Crystal; Space group; System; Theory; Result
ordered Ca2In2.5Al0.5; P4/m, tetragonal; -; ML-DFT (r2SCAN); interband imaginary permittivity ε″ at 0.5 eV 60
Ga2S3; R-3; -; ML-DFT (r2SCAN); cohesive energy 3.63 eV/atom
Y12Co2Te3Rh; P2_1/m, monoclinic; -; ML-r²SCAN+rVV10; Young's modulus 78 GPa
CaIn2PbO6; R3, rhombohedral; for T = 300 K; ML-DFT (r2SCAN); 50% thermal conductivity accumulation frequency 50.0 cm-1
ZrSb7Pd5Rh21; R3m; -; ML-DFT (r2SCAN); lowest plasma frequency ω_p 2.37 eV
Pt5Ir4Cu; P4/mmm; -; ML-DFT (r2SCAN); Im(ε) at 633 nm 27.9
La5Bi3O12; P2_12_12_1, orthorhombic; -; ML-r²SCAN+U; specific heat at constant volume at 298 K 0.284 J/(g K)
Hg2GeBi4; P2_1/m, monoclinic; -; ML-r²SCAN+rVV10; shear-wave speed c_s 0.973 km s⁻¹